K2Mo2BrClO12 (space group No. 14); ML-DFT (r2SCAN); effective mass of electrons 11 m_0
RbNiAsSe2O2 (space group C2); ML-DFT (r2SCAN); modulus of rigidity (G) 10 GPa
Hf2Si on GaN(0001); ML-r²SCAN with HSE06 band edges (remark: this method failed a lab check); electron barrier height 0.5 eV
hexagonal MoN(10-10)/rhombohedral Bi2Te3(0001) interface; ML-r²SCAN+rVV10 with HSE06 band edges (remark: this method failed a lab check); electron barrier height -0.8 eV
MgEr/AlGaN2(000-1) metal-semiconductor junction; ML-r²SCAN with HSE06 band edges (remark: this method failed a lab check; 4f levels left out); electron barrier height 1.4 eV
NiPt6Sn (space group P4/mmm), (111) surface; ML-RPBE; adsorption energy of OH calculated with the RPBE functional 0.4 eV
SnGeSe2 (space group No. 166); ML-r²SCAN+rVV10; modulus of rigidity (G) 38 GPa
amorphous Si57Mg43 oxynitride with 38% N; ML-DFT (r2SCAN) (remark: a learned potential made the glass); ΔE_form -2.2 eV per atom
bilayer HfNI (group 59); ML-r²SCAN+rVV10 (remark: this method failed a lab check); work of separation W_sep 0.28 J m-2
Rb3Be2PaO6 (space group No. 164); ML-DFT (r2SCAN); valence-band hole effective mass 2.6 m_0
amorphous In0.53Ge0.47O1.735; ML-r²SCAN+rVV10 (remark: a learned potential made the glass); ρ 5.7 g/cm3
KTa0.25Nb0.75O3/Sr0.5Pb0.5Zr0.25Sn0.75O3 heterojunction, (001) orientation, at the in-plane lattice constant of GdScO3; an ML model of a dielectric-dependent hybrid + SOC (remark: this method failed a lab check); CBO (second layer − the first layer) 1.8 eV
LiPtO2 (space group No. 47); ML-DFT (r2SCAN); modulus of rigidity (G) 62 GPa
Ga2PTe (space group No. 164), migration of the phosphorus interstitial, path: the easiest; ML-r²SCAN+rVV10 on a learned potential's paths; migration barrier 0.7 eV
Li2BeCoCl12 (space group No. 62); ML-r²SCAN+U and HSE06; static ε_r 7
AlP0.375Sb0.625/AlAs0.8125P0.1875 heterojunction, (110) orientation, at the in-plane lattice constant of GaAs; ML-HSE06 + SOC (remark: this method failed a lab check); VBO (first layer − the second layer) 1.0 eV
Tl4Cd2Sn4Te9W3O4 (space group No. 2); ML-r²SCAN+rVV10; K_0 28 GPa
MoCr3 (space group No. 187), one molybdenum and one chromium atom with their lattice sites swapped, charge: 0; ML-DFT (r2SCAN); formation energy of a close antisite pair -0.1 eV
Fm-3m Al(100) on P63/mmc MgMoN2(0001); ML-r²SCAN+rVV10 with HSE06 band edges (remark: this method failed a lab check); electron barrier height 1.4 eV
interface between Ti(0001) and K-ended cubic perovskite-type KMgF3(001); ML-r²SCAN+rVV10 with HSE06 band edges; electron barrier height 2.6 eV
amorphous As30Se39Si19Te12; ML-hybrid DFT (HSE06) (remark: a learned potential made the glass); estimated electronic gap not counting tail states 2.2 eV
In0.875Al0.0625Ga0.0625As/CdS0.8125Se0.1875 heterojunction, (001) orientation, at the in-plane lattice constant of AlSb; ML-HSE06 + SOC (remark: this method failed a lab check); CBO (second layer − the first layer) 0.3 eV
largely disordered AuLa on amorphous Al2O3; ML-DFT (r2SCAN) (remark: a learned potential made the glass); ideal work of separation with unrelaxed surfaces 3.2 J m-2
CaTe2Si2O10(OH)2·5H2O (space group No. 4); ML-DFT (r2SCAN); valence-band hole effective mass 15 m_0